# Surrogate-model predictions

ML-DFT (r2SCAN) run on RbHf5N6 (R-3m), (0001) surface finished: surface energy σ = 0.3 J m⁻²
ML-DFT (r2SCAN) run on Cu3Ba2S (Imm2), (110) surface plane finished: surface energy σ = 0.5 J m⁻²
ML-r2SCAN+rVV10 run on AgGe3Te4 (Pm-3m), (110) surface plane finished: surface energy σ = 0.4 J m⁻²
ML-DFT (r2SCAN) run on IrSiGa (P-1), (02-1) surface finished: surface energy σ = 1.3 J m⁻²
ML-DFT (r2SCAN) run on HfSnS3 (Pnma), (210) surface finished: surface energy σ = 0.3 J m⁻²
ML-DFT (r2SCAN) run on Al2RhHf6 (P-62m), (0001) surface plane finished: surface energy σ = 2.1 J m⁻²
ML-DFT (r2SCAN) run on CdNaP (P42/mbc), (110) surface plane finished: surface energy σ = 0.5 J m⁻²
ML-DFT (r2SCAN) run on CaAu2SnSe4 (R32), (10-17) surface finished: surface energy σ = 0.2 J m⁻²
ML-r2SCAN+rVV10 run on PbTlNaO2 (Cc), (110) surface plane finished: surface energy σ = 0.4 J m⁻²
ML-DFT (r2SCAN) run on ZnIrAu (Imma), (013) surface plane finished: surface energy σ = 1.4 J m⁻²
ML-DFT (r2SCAN) run on strontium titanate (SrTiO3) (Pnna), (010) surface plane finished: surface energy σ = 1.2 J m⁻²
ML-DFT (r2SCAN) run on Ga3AgCa2 (Cm), (11-2) surface plane finished: surface energy σ = 0.9 J m⁻²